Surrogate-model predictions

Within ML-estimated r²SCAN+rVV10, Fm-3m TiN(100) on Fm-3m LaP(100) (remark: this method failed a lab check: work of separation) is found to have a separation work of 0.98 J/m^2. Within ML-estimated r²SCAN+rVV10, a ScB2(0001) (P6/mmm)/Nb3Te(110) (Pm-3n) stack is found to have a separation work of 7.31 J/m^2. a Cu(100) (Fm-3m)/ZnTiO3(0001) (R-3) stack was studied in ML-estimated r²SCAN+rVV10 (remark: this method failed a lab check: work of separation), where its separation work equals 1.31 J/m^2. P-31c Ti3O(10-11) on Pm-3m TmAu(110) was studied in ML-estimated r²SCAN+rVV10, where its separation work equals 2.84 J/m^2. a LaMg2(110) (Fd-3m)/Ti5Si3(10-10) (P63/mcm) stack was studied in ML-estimated r²SCAN+rVV10, where its separation work equals 2.47 J/m^2. Within ML-estimated r²SCAN+rVV10, Fm-3m HoS(100) on Fm-3m KBr(110) (remark: this method failed a lab check: work of separation) is found to have a separation work of 0.47 J/m^2. a Bi4Se3(0001) (R-3m)/HfN(100) (Fm-3m) stack was studied in ML-estimated r²SCAN+rVV10, where its separation work equals 1.44 J/m^2. a TiO(001) (C2/m)/CuI(110) (F-43m) stack was studied in ML-estimated r²SCAN+rVV10 (remark: this method failed a lab check: work of separation), where its separation work equals 1.11 J/m^2. a SrTl(100) (Pm-3m)/Sn(100) (I41/amd) stack was studied in ML-estimated r²SCAN+rVV10, where its separation work equals 1.53 J/m^2. Within ML-estimated r²SCAN+rVV10, an YbHg(111) (Pm-3m)/W(111) (Im-3m) stack is found to have a separation work of 2.55 J/m^2. P42/mnm V8N(110) on Pnma ThSe2(101) was studied in ML-estimated r²SCAN+rVV10 (remark: this method failed a lab check: work of separation), where its separation work equals 2.37 J/m^2. Within ML-estimated r²SCAN+rVV10, an Ir3Si4(100) (Pnma)/La2O2Te(101) (I4/mmm) stack (remark: this method failed a lab check: work of separation) is found to have a separation work of 1.03 J/m^2. P63/mmc Cd(10-10) on Fddd TiSi2(111) was studied in ML-estimated r²SCAN+rVV10, where its separation work equals 1.29 J/m^2. Within ML-estimated r²SCAN+rVV10, a Ti8C5(01-15) (R-3m)/Ti(10-11) (P63/mmc) stack is found to have a separation work of 4.37 J/m^2. Within ML-estimated r²SCAN+rVV10, Pm-3m TiRu(111) on P-6m2 TaN(11-20) is found to have a separation work of 4.01 J/m^2. a SiO2(100) (I-42d)/Ba2ZrS4(001) (I4/mmm) stack was studied in ML-estimated r²SCAN+rVV10, where its separation work equals 1.7 J/m^2. a LaMg3(110) (Fm-3m)/Y2O3(110) (Ia-3) stack was studied in ML-estimated r²SCAN+rVV10 (remark: this method failed a lab check: work of separation), where its separation work equals 1.33 J/m^2. Within ML-estimated r²SCAN+rVV10, I4/mmm VNi3(001) on Pnma NiGe(011) is found to have a separation work of 3.53 J/m^2. a MgAg(100) (Pm-3m)/Hf5Ge3(0001) (P63/mcm) stack was studied in ML-estimated r²SCAN+rVV10, where its separation work equals 2.52 J/m^2. a Sc5Si3(10-10) (P63/mcm)/BaSrTi2O6(100) (I4mm) [perovskite (110)] stack was studied in ML-estimated r²SCAN+rVV10 (remark: this method failed a lab check: work of separation), where its separation work equals 2.55 J/m^2. Within ML-estimated r²SCAN+rVV10, Fm-3m Ni(110) on P213 FeSi(100) (remark: this method failed a lab check: work of separation) is found to have a separation work of 3.93 J/m^2. Y(0001) on ZnO(10−10) (wurtzite structure) was studied in ML-estimated r²SCAN+rVV10 (remark: this method failed a lab check: a work of adhesion's change between two substrates), where its ideal work of separation (W_sep) equals 2.42 J/m^2. an Er(10-10) (P63/mmc)/ZrSe2(0001) (P-3m1) stack was studied in ML-estimated r²SCAN+rVV10 (remark: this method failed a lab check: work of separation), where its separation work equals 2.27 J/m^2. a TmAu(110) (Pm-3m)/YF3(010) (Pnma) stack was studied in ML-estimated r²SCAN+rVV10 (remark: this method failed a lab check: work of separation), where its separation work equals 0.88 J/m^2.